Surrogate-model predictions

When F at an O site paired with a N atom at an interstitial site in polar orthorhombic HfO2 is calculated with ML-predicted HSE06 (remark: shallow levels aren't counted), the transition level above valence band (+3/+2) is 1.75 eV.
When C on Si's site next to interstitial Ni in 4H-SiC is calculated with estimated HSE06 (remark: shallow levels aren't counted), the location of ε(+1/0) above the valence band edge is 1.22 eV.